Values estimated by a neural network for known or invented materials (not simulated directly).

With ML-RPBE, we obtain for the (111) surface plane of intermetallic ZrCuAgIn (No. 216) a ΔE_H (RPBE) of -0.37 eV.
With an ML model of the study of adsorption in HSE06+D4 (starting from r2SCAN's structures), we obtain for the (101) surface plane of praseodymium osmium boride Pr$_{2}$Os$_{3}$B$_{6}$ (No. 15) an energy of adsorption of hydrogen from D4-corrected HSE06 of -1.17 eV.
Calculations on the (001) surface plane of praseodymium niobium oxide PrNb$_{3}$O$_{9}$ (No. 11) with an ML model of the study of adsorption in HSE06 (starting from r2SCAN's structures) yield a HSE06 adsorption energy of O of 3.33 eV.
Calculations on the (10-12) surface of Mn6InSb (P-6m2) with ML-RPBE yield a ΔE_N (RPBE) of -1.03 eV.